Surrogate-model predictions

According to surrogate r2SCAN+rVV10, the HoMg(110)/NdGa2(0001) interface has an interfacial work of separation of 2.4 J/m^2. According to surrogate r2SCAN+rVV10, P63/mmc Nb2AlC(0001) on Pnma NdGaO3(110) (remark: this method failed a lab check: work of separation) has an interfacial work of separation of 2.8 J/m^2. At the surrogate r2SCAN+rVV10 level, Fd-3m NdMg2(111) on P63/mmc Ho(0001) shows an interfacial work of separation of 2.4 J/m^2. According to surrogate r2SCAN+rVV10, P63/mmc Ti3Al(0001) on P63/mmc Hf(0001) has an interfacial work of separation of 4.1 J/m^2.